CTa on amorphous Al2O3 by ML-r2SCAN (remark: a learned potential made the glass) => rigid work of separation 1.58 J m⁻²
Al5Zn12Cr6Fe3 in P-6, Cr migration by the interstitial mechanism, path: the easiest by ML-r2SCAN on a learned potential's paths => E_mig 0.69 eV
amorphous Si0.64Al0.28Ca0.08O1.78 by ML-r2SCAN+rVV10 (remark: a learned potential made the glass) => density (d) 2.45 g cm⁻³
amorphous Se0.66Ge0.27Te0.07 by ML-r2SCAN with HSE06's shift (remark: a learned potential made the glass; this method failed a lab check) => estimated optical band gap Eg from the Tauc plot 1.57 eV
amorphous Ta66Si34 oxynitride with 21% N by an ML model of a learned potential => mass per unit volume 5.66 g cm⁻³
C11H14N2O in C2/c, (111)-oriented surface by ML-r2SCAN => γ_surf 0.08 J m⁻²
YIr6B5 in C2/m, V_Ir[0] defect, Ir-rich by ML-r2SCAN => E_f 2.03 eV
Ra2Gd2O5 in Pbam, (100) surface by ML-r2SCAN => VBM depth below vacuum 3.51 eV
Zr3NiAg2ZnGa2 in Amm2 by ML-r2SCAN => bare plasma frequency ωpl 2.68 eV
HfPt6Si in R-3m, (0001)-oriented surface by ML-r2SCAN => meta-GGA (r2SCAN) adsorption energy for *Cl -1.05 eV
NaYCd2Te4 in P-3m1 by ML-r2SCAN+rVV10 => K0 34.1 GPa
GaAs0.875P0.125/Al0.25Ga0.75As0.1875P0.8125 on GaAs(001) by ML-HSE06+SOC (remark: this method failed a lab check) => conduction band offset Ec(second layer) − Ec(first layer) -0.01 eV